compound	space group	system	functional	defect formation energy E_form of a closely spaced antisite pair [eV]
BaNiGe₃	Cmcm	Ge and Ba on each other's sites, charge: 0	ML-r²SCAN	3.1
ZnAu₂F₈	P2₁/c	Au and Zn on each other's sites, charge: 0	ML-r²SCAN	2.0
HfSnTe₄	Cmc2₁	Sn and Hf on each other's sites, charge: 0	ML-r²SCAN+rVV10	0.8
PbGe₅₁	P1	Ge and Pb on each other's sites, charge: 0	ML-r²SCAN	-0.2